Predictions of a model fitted to DFT for materials that may not exist:

At the ML-r²SCAN with HSE06 band edges level, Ca on Cs's site in NH4CsF2 (Pnma) (remark: further charges may be stable) shows a transition level above valence band (+1/0) of 7.39 eV.
According to ML-r²SCAN, ScLiSeTe (R3m) has a static dielectric constant of 23.3.
According to ML-r²SCAN+rVV10 with HSE06 band edges, Al(111)/Sr2GeSe4(010), coincidence cell 2 (remark: this method failed a lab check) has an electron barrier of 0.83 eV.
At the ML-r²SCAN level, paired As-on-Ag and Ag-on-As antisites in Ag3AsS4 (I-42m) (charge: 0) shows an energy to exchange two nearby atoms of 1.92 eV.
According to ML-r²SCAN+rVV10 with HSE06 band edges, the Va(Ca) defect in calcium scandium telluride (CaSc2Te4) (Pnma) (remark: further charges may be stable) has a transition level above valence band (0/-1) of 0.02 eV.
According to ML-r²SCAN with HSE06 band edges, the TiRe/CdS(000-1) metal-semiconductor junction (remark: this method failed a lab check) has an electron barrier of 0.40 eV.
At the ML-r²SCAN level, ZnBeGe2As4 (I-42m) (remark: without LO-TO splitting) shows a highest zone-center phonon of 515 cm⁻¹.
At the ML-r²SCAN+rVV10 with HSE06 band edges level, bcc W(110)/SnSb2Te4(0001) (remark: this method failed a lab check) shows an electron barrier of -0.09 eV.
At the ML-r²SCAN level, TiScPtAu (Amm2) shows an estimated band gap of 0.00 eV.
At the ML-r²SCAN on a learned potential's paths level, cobalt vacancy hopping in Co3Ga4 intermetallic (I-4m2) (path: the easiest) shows a migration barrier of 1.64 eV.
According to ML-r²SCAN+rVV10, Ag7HgGeBiS8 (I-42m) has a formation energy of -0.20 eV per atom.
At the ML-r²SCAN level, a largely disordered IrHf gate on a-Al2O3, with 7 interfacial O atoms per nm² (remark: a learned potential made the glass) shows a unrelaxed work of separation of 3.33 J/m².